Estimates for ideal, clean interfaces

HfW$_{2}$(110) [Fd$\bar{3}$m]/FeNi(001) [P4/mmm] | surrogate r²SCAN+rVV10 | work of separation W$_{sep}$: 5.13 J/m2
HfRu(110) [Pm$\bar{3}$m]/Bi(01$\bar{1}$5) [R$\bar{3}$m] | surrogate r²SCAN+rVV10 | work of separation W$_{sep}$: 1.98 J/m2
P63/mmc AuSn(0001) on Pm-3m PdCu3(110) | surrogate r²SCAN+rVV10 | work of separation W$_{sep}$: 2.92 J/m2
Pm-3m Sr3SnO(110) on Pm-3m NdHg(100) | surrogate r²SCAN+rVV10 | work of separation W$_{sep}$: 1.4 J/m2
Fm-3m Co(111) on P42/mnm CoGa3(100) | surrogate r²SCAN+rVV10 | work of separation W$_{sep}$: 3.14 J/m2
CuSe$_{2}$(001) [Pnnm]/TiAl(001) [P4/mmm] | surrogate r²SCAN+rVV10 | work of separation W$_{sep}$: 4.52 J/m2
P63/mmc Tl(10-10) on Cmcm TiSi2(001) | surrogate r²SCAN+rVV10 | work of separation W$_{sep}$: 1.06 J/m2
TbTe(100) [Fm$\bar{3}$m]/Ba$_{5}$Sb$_{4}$(100) [Cmce] | surrogate r²SCAN+rVV10 (remark: this method failed a lab check: work of separation) | work of separation W$_{sep}$: 0.81 J/m2
MnBi(10$\bar{1}$0) [P6$_{3}$/mmc]/ZrMo$_{2}$(110) [Fd$\bar{3}$m] | surrogate r²SCAN+rVV10 | work of separation W$_{sep}$: 2.64 J/m2
BeTe(111)B [F$\bar{4}$3m]/BiSe$_{2}$(10$\bar{1}$) [C2/m] | surrogate r²SCAN+rVV10 | work of separation W$_{sep}$: 0.73 J/m2
Pd$_{13}$Te$_{3}$(111) [Fd$\bar{3}$m]/PdCu$_{3}$(111) [Pm$\bar{3}$m] | surrogate r²SCAN+rVV10 | work of separation W$_{sep}$: 2.89 J/m2
Pm-3m TbHg(100) on Pnma TiSi(110) | surrogate r²SCAN+rVV10 | work of separation W$_{sep}$: 2.75 J/m2
ThIr$_{5}$(10$\bar{1}$0) [P6/mmm]/TaO$_{2}$(110) [P4$_{2}$/mnm] | surrogate r²SCAN+rVV10 | work of separation W$_{sep}$: 2.74 J/m2
F-43m SiC(111)B on P-3m1 TiS2(0001) | surrogate r²SCAN+rVV10 | work of separation W$_{sep}$: 1.05 J/m2
Ca$_{2}$Ga$_{2}$O$_{5}$(010) [Ima2]/Sr$_{3}$BiN(110) [Pm$\bar{3}$m] | surrogate r²SCAN+rVV10 | work of separation W$_{sep}$: 1.2 J/m2
TlI(010) [Cmcm]/YAlO$_{3}$(110) [Pnma] | surrogate r²SCAN+rVV10 | work of separation W$_{sep}$: 0.67 J/m2
Rh$_{2}$P(110) [Fm$\bar{3}$m]/Ti(10$\bar{1}$1) [P6$_{3}$/mmc] | surrogate r²SCAN+rVV10 | work of separation W$_{sep}$: 4.63 J/m2
Hf(0001) on a thortveitite-type Y$_{2}$Si$_{2}$O$_{7}$(111) substrate | surrogate r²SCAN+rVV10 (remark: this method failed a lab check: a work of adhesion's change between two substrates) | work of separation W$_{sep}$: 1.64 J/m2
MnPt(001) [P4/mmm]/TlErS$_{2}$(0001) [R$\bar{3}$m] | surrogate r²SCAN+rVV10 (remark: this method failed a lab check: work of separation) | work of separation W$_{sep}$: 0.94 J/m2
I4/m Ta4N5(100) on Pm-3m TmAu(100) | surrogate r²SCAN+rVV10 | work of separation W$_{sep}$: 3.29 J/m2
Pt(111) [Fm$\bar{3}$m]/ThNiSn(110) [F$\bar{4}$3m] | surrogate r²SCAN+rVV10 (remark: this method failed a lab check: work of separation) | work of separation W$_{sep}$: 3.84 J/m2
Pb(111) on a rutile-type RuO$_{2}$(101) substrate | surrogate r²SCAN+rVV10 (remark: this method has passed no lab check, and failed one on pairs that react) | work of separation W$_{sep}$: 1.1 J/m2
Hf(0001) on a MnP-type NiGe(011) substrate | surrogate r²SCAN+rVV10 (remark: this method has passed no lab check, and failed one on pairs that react) | work of separation W$_{sep}$: 3.85 J/m2
YMg(100) [Pm$\bar{3}$m]/BaO(100) [Fm$\bar{3}$m] | surrogate r²SCAN+rVV10 (remark: this method failed a lab check: work of separation) | work of separation W$_{sep}$: 1.75 J/m2
Im-3m Nb(110) on R-3c NdAlO3(11-20) | surrogate r²SCAN+rVV10 (remark: this method failed a lab check: work of separation) | work of separation W$_{sep}$: 2.23 J/m2
Ca(111) on a TiSi$_{2}$(001) (C49 type) substrate | surrogate r²SCAN+rVV10 (remark: this method has passed no lab check, and failed one on pairs that react) | work of separation W$_{sep}$: 1.86 J/m2
HfN(100) [Fm$\bar{3}$m]/MgAg(110) [Pm$\bar{3}$m] | surrogate r²SCAN+rVV10 | work of separation W$_{sep}$: 1.77 J/m2
Fm-3m DyH2(110) on F-43m InSb(110) | surrogate r²SCAN+rVV10 (remark: this method failed a lab check: work of separation) | work of separation W$_{sep}$: 1.1 J/m2
RuAl(100) [Pm$\bar{3}$m]/MnO$_{2}$(110) [P4$_{2}$/mnm] | surrogate r²SCAN+rVV10 (remark: this method failed a lab check: work of separation) | work of separation W$_{sep}$: 3.35 J/m2
La(111) on RuB2(210) (ruthenium diboride structure) | surrogate r²SCAN+rVV10 (remark: this method has passed no lab check, and failed one on pairs that react) | work of separation W$_{sep}$: 3.03 J/m2
PdTe(10$\bar{1}$0) [P6$_{3}$/mmc]/Nb$_{3}$Al$_{2}$C(110) [P4$_{1}$32] | surrogate r²SCAN+rVV10 | work of separation W$_{sep}$: 2.55 J/m2
LaS(100) [Fm$\bar{3}$m]/Hf$_{5}$Ge$_{3}$(10$\bar{1}$0) [P6$_{3}$/mcm] | surrogate r²SCAN+rVV10 | work of separation W$_{sep}$: 2.02 J/m2